ML estimates for possibly hypothetical materials (not first-principles results)

When the point defect Li_{Mg} in orthorhombic ordered Mg0.5Cd0.5Te (Pmc2_1) is calculated with ML-r2SCAN+rVV10 with HSE06 band edges (remark: further charges may be stable), the trap level Et − Ev (0/-) is 0.28 eV.

We ran ML-HSE06 hybrid DFT on N on O's site in Y2O3 (Ia-3) (remark: further charges may be stable) and found that its trap level Et − Ev (0/-) is 2.44 eV.